Machine-learning estimates, not calculations

Formula; Functional; Work of separation [J/m²]
fcc Co (111)/TbAs (100) stack; ML-predicted r²SCAN+rVV10; 2.4